Machine-learning estimates, not calculations

ML-estimated HSE06 gives an iron interstitial paired with a substitutional tantalum impurity at the tin site in rutile tin dioxide a binding energy (positive if they attract) (Ta_Sn(+1) + Fe_i(+3) → Ta_Sn–Fe_i(+4)) of -1.05 eV.
ML-HSE06 gives Li on Si's site next to interstitial O in 4H-SiC (P63mc) a binding energy (positive if they attract) (between neutral defects) of 2.31 eV.
ML-HSE06 predicts that As on Ge's site next to Zn on Ge's site in diamond-cubic Ge (Fd-3m) has a binding energy (positive if they attract) (As_Ge(+1) + Zn_Ge(-2) → As_Ge–Zn_Ge(-1)) of 0.87 eV.
ML-HSE06 gives a substitutional lutetium impurity at the gallium site paired with a substitutional lithium impurity at the zinc site in IGZO (P2/m, monoclinic) (an ordered alloy) a binding energy (positive if they attract) (Li_Zn(+1) + Lu_Ga(0) → Li_Zn–Lu_Ga(+1)) of 0.27 eV.
ML-predicted HSE06 gives a substitutional potassium impurity at the zirconium site paired with a substitutional gallium impurity at the zirconium site in HZO (Pc, monoclinic) (an ordered alloy) a binding energy (positive if they attract) (Ga_Zr(-1) + K_Zr(+1) → Ga_Zr–K_Zr(0)) of 1.43 eV.
estimated HSE06 gives a substitutional oxygen impurity at the arsenic site paired with a substitutional oxygen impurity at the arsenic site in gallium arsenide a binding energy (positive if they attract) (Fermi level at mid-gap) of 0.56 eV.
estimated HSE06 gives a substitutional molybdenum impurity at the germanium site paired with a substitutional gallium impurity at the germanium site in alpha-quartz germanium dioxide (P3_121, trigonal) a binding energy (positive if they attract) (Ga_Ge(-1) + Mo_Ge(+2) → Ga_Ge–Mo_Ge(+1)) of 1.71 eV.
ML-predicted HSE06 predicts that a cobalt interstitial paired with a substitutional oxygen impurity at the selenium site in zinc selenide has a binding energy (positive if they attract) (Fermi level at the valence band's top) of 0.22 eV.
estimated HSE06 predicts that a nickel interstitial paired with a substitutional silicon impurity at the aluminum site in aluminum nitride has a binding energy (positive if they attract) (Fermi level at the valence band's top) of -1.37 eV.
ML-predicted HSE06 predicts that a substitutional scandium impurity at the yttrium site paired with a substitutional nitrogen impurity at the oxygen site in cubic yttrium oxide has a binding energy (positive if they attract) (N_O(+3) + Sc_Y(0) → N_O–Sc_Y(+3)) of 0.85 eV.
ML-predicted HSE06 gives a substitutional tellurium impurity at the oxygen site paired with a substitutional nitrogen impurity at the oxygen site in monoclinic zirconia a binding energy (positive if they attract) (N_O(+1) + Te_O(+2) → N_O–Te_O(+3)) of 2.03 eV.
ML-HSE06 gives a gallium vacancy paired with a substitutional iodine impurity at the oxygen site in β-gallium oxide (C2/m, monoclinic) a binding energy (positive if they attract) (I_O(+2) + v_Ga(+1) → I_O–v_Ga(+3)) of 4.71 eV.
ML-estimated HSE06 predicts that a lithium interstitial paired with a substitutional carbon impurity at the gallium site in gallium nitride has a binding energy (positive if they attract) (C_Ga(+1) + Li_i(+1) → C_Ga–Li_i(+2)) of 0.32 eV.
estimated HSE06 predicts that an iron interstitial paired with a substitutional fluorine impurity at the oxygen site in m-hafnium oxide has a binding energy (positive if they attract) (F_O(+1) + Fe_i(+3) → F_O–Fe_i(+4)) of -0.66 eV.
ML-estimated HSE06 gives a potassium interstitial paired with a substitutional zinc impurity at the tungsten site in 2H-tungsten diselenide a binding energy (positive if they attract) (Zn_W(-4) + K_i(+1) → Zn_W–K_i(-3)) of 1.55 eV.
surrogate HSE06 predicts that an iron interstitial paired with a substitutional fluorine impurity at the oxygen site in hexagonal lanthanum oxide (P-3m1, trigonal) has a binding energy (positive if they attract) (F_O(+1) + Fe_i(0) → F_O–Fe_i(+1)) of 0.18 eV.
ML-estimated HSE06 predicts that a substitutional hafnium impurity at the molybdenum site paired with a substitutional fluorine impurity at the sulfur site in 2H-molybdenum disulfide (P6_3/mmc, hexagonal) has a binding energy (positive if they attract) (between neutral defects) of 1.71 eV.
ML-HSE06 predicts that a sodium interstitial paired with a sodium interstitial in α-quartz silica has a binding energy (positive if they attract) (between neutral defects) of 3.46 eV.
estimated HSE06 predicts that a substitutional lanthanum impurity at the silicon site paired with a substitutional boron impurity at the silicon site in hafnon (hafnium silicate) has a binding energy (positive if they attract) (B_Si(0) + La_Si(0) → B_Si–La_Si(0)) of 1.74 eV.
ML-predicted HSE06 predicts that an antimony vacancy paired with a substitutional zirconium impurity at the gallium site in gallium antimonide has a binding energy (positive if they attract) (Zr_Ga(+1) + v_Sb(-1) + e⁻ → Zr_Ga–v_Sb(-1)) of 1.05 eV.
ML-HSE06 gives a substitutional tungsten impurity at the copper site paired with a substitutional antimony impurity at the copper site in cuprite cuprous oxide a binding energy (positive if they attract) (Sb_Cu(0) + W_Cu(0) → Sb_Cu–W_Cu(0)) of 0.29 eV.
estimated HSE06 predicts that a nitrogen interstitial paired with a magnesium substitutional in carbon (Fd-3m, cubic) has a binding energy (positive if they attract) (Fermi level at the valence band's top) of 3.76 eV.
ML-predicted HSE06 gives a substitutional strontium impurity at the boron site paired with a substitutional silicon impurity at the nitrogen site in boron nitride (F-43m, cubic) a binding energy (positive if they attract) (Si_N(+1) + Sr_B(0) → Si_N–Sr_B(+1)) of 2.94 eV.
ML-predicted HSE06 gives a substitutional germanium impurity at the aluminum site paired with a substitutional beryllium impurity at the aluminum site in corundum (alumina) a binding energy (positive if they attract) (between neutral defects) of 5.48 eV.